# A fitted model's guesses for materials that may not exist

At the ML-DFT-HSE06 level, Ba<sub>6</sub>SrZr(BO<sub>3</sub>)<sub>6</sub> (R-3) shows an estimated band gap E<sub>g</sub> of 5.93 eV. At the ML-r2SCAN+rVV10 level, Al(001)/TaN-terminated Ta<sub>2</sub>N(11−21) (remark: this method failed a lab check) shows an interfacial work of separation of 3.13 J/m^2. According to ML-r2SCAN+rVV10 with HSE06 band edges, ML GaSe in contact with Sn(101) (remark: this method failed a lab check) has a Schottky barrier to the conduction band of 0.83 eV. At the ML-HSE06 + SOC level, GaSb/In0.25Al0.75As0.625Sb0.375 on InP(001) (remark: this method failed a lab check) shows an E<sub>v</sub>(GaSb) - E<sub>v</sub>(In<sub>0.25</sub>Al<sub>0.75</sub>As<sub>0.625</sub>Sb<sub>0.375</sub>) of 0.82 eV. At the ML-DFT-HSE06 level, Ru on Sn's site in SnS2 (P63mc) (remark: further charges may be stable) shows a (+1/0) defect level above the top of the valence band of 0.62 eV. At the ML-DFT-r2SCAN level, Y4Pt3Ag (Amm2) shows a K<sub>0</sub> of 99 GPa. According to ML-r2SCAN+rVV10, Ge<sub>2</sub>Ba(CN)<sub>6</sub> (P-3) has a heat of formation of -0.05 eV atom⁻¹. According to ML-r2SCAN+D3, a-As<sub>17</sub>S<sub>83</sub> (remark: a learned potential made the glass) has a formation energy per atom of 0.02 eV atom⁻¹.